Estimated by a model fitted to DFT

Compound	System	Method	Migration barrier [eV]
orthorhombic disilicon dinitride oxide	P$_{\mathrm{i}}$ diffusion, q=0	estimated DFT-r2SCAN	0.87